Estimates, from a fitted model

# ML-estimated band gap [electronvolts]; ML-estimated thermal conductivity [W/(m K)]; ML-estimated melting temperature T_m [K]; ML-estimated elastic modulus [GPa]; ML-estimated atomic volume [Å³]
Rb3B6ClO10 is 6.8 1.96 1100 80 13.77
LiGa0.73In0.27Te2 is 1.8 2.59 940 32.0 29.8
Ti₀.₇₉Ga₀.₂₁O₂ is 3.2 3.77 1800 241 10.55
Eu2TiS4 is 1.0 1.12 1600 78 22.6
CsGe5LaO12 is 4.7 2.05 1600 99 15.01
Cu₂NbRbTe₄ is 1.3 1.20 1100 28.3 30.8
NaSmSb₂Se₆ is 1.1 0.60 1000 42.7 26.3
BiLiCr₂O₈ is 2.1 1.68 1000 76 12.80
NaSmP₂S₅.₉₄Se₀.₀₆ is 2.5 0.92 1100 42.6 22.1
W₃Zn₂O₈ is 1.8 4.80 1600 202 11.05
In₄Sr₅Te₄S₇ is 2.1 0.75 1200 46.1 29.2
NiNb₁.₇Ta₀.₃O₆ is 2.9 2.63 1900 203 11.13
CsInO2 is 3.5 3.02 1600 69 19.82
MgBaGeO₄ is 5.3 2.49 1800 98 15.32
TaCdNO2 is 2.4 3.16 1700 226 12.18
Ca₀.₁Xe₀.₉ is 7.4 3.51 240 6.2 56.3
NiCeSe₃ is 0.32 1.38 1400 81 21.3
BaBiS2F is 1.2 1.21 1200 60 24.9
ScHTeO5 is 4.0 3.95 1400 164 10.84
CoSm₄Se₂Cl₄O₂₃ is 4.0 1.40 890 55 14.61
BaTa2As2O11 is 3.8 2.57 1700 110 14.97
Cs₄HgSe₃.₆S₀.₄HO₀.₅ is 1.8 0.331 740 17.6 34.8
BaTi₂O₄.₅S₀.₅ is 2.4 1.85 1700 148 13.85
Zn0.2856Mg0.4284Ga0.195S (F-43m) is 3.8 2.93 1500 72 20.6
yttrium(III) selenide (Y₂Se₃) is 2.2 2.59 1900 66 27.8
KPr₀.₉₇Nd₀.₀₃Te₂ is 2.2 1.60 1500 42.0 37.1
Eu₀.₃Sr₀.₇Zn₂P₂ is 1.2 2.61 1600 101 20.7
VAg2.7Li0.3S4 is 1.4 0.76 1000 27.4 22.9
V₂O₀.₁₅N₂.₈₅ is 0.56 8.2 1800 250 10.14
Ta₆GdSm₃Sr₆O₂₇ is 4.5 1.27 2100 179 14.01
IrCa₂S₄ is 1.3 2.32 1600 71 21.4
ZrMnO4 is 1.9 4.84 2000 271 10.46